Machine-learning estimates, not calculations

crystal  theory  work of separation [J/m2]
monoclinic PaOBr$_{3}$ (10$\bar{1}$) on top of trigonal La$_{2}$O$_{2}$S (01$\bar{1}$1)  surrogate r2SCAN+rVV10  0.38